Estimates for ideal, clean interfaces

PdTe₂(0001) [P3̄m1]/Cr(110) [Im3̄m] was studied in surrogate r2SCAN+rVV10, where its work of separation equals 2.31 J/m². Within surrogate r2SCAN+rVV10, Pbcn FeAl3Si2(110) on Fm-3m Ir(111) is found to have a work of separation of 4.54 J/m². FeSn(202̄1) [P6/mmm]/MgB₉N(011̄5) [R3̄m] was studied in surrogate r2SCAN+rVV10 (remark: this method failed a lab check: work of separation), where its work of separation equals 2.62 J/m². Within surrogate r2SCAN+rVV10, HfSi(210) [Pnma]/MgS(100) [Fm3̄m] (remark: this method failed a lab check: work of separation) is found to have a work of separation of 1 J/m².